Estimates, from a fitted model

# ML-estimated energy gap [electron volts]; ML-estimated shear modulus [GPa]; ML-estimated bulk modulus [GPa]; ML-estimated Debye θ [K]; ML-estimated formation enthalpy [eV/atom]
AgMn2S6Sb: 1.44 21.9 44.4 243 -0.53
K4Er3Ag2As5: 0.98 22.9 39.3 215 -0.90
LaGdS3 [Pnma, No. 62]: 2.18 35.2 77 281 -2.39
BaIn2(As2O7)2: 3.51 35.6 63 357 -1.84
K2MoBr6: 1.56 6.7 14.7 136 -1.32
Sn0.9Co0.1O: 1.72 24.8 40.6 270 -1.41
RbInSSe: 2.80 11.9 25.2 174 -1.10
In0.02Bi1.98Se3 [R-3m, No. 166]: 0.36 19.2 41.2 178 -0.29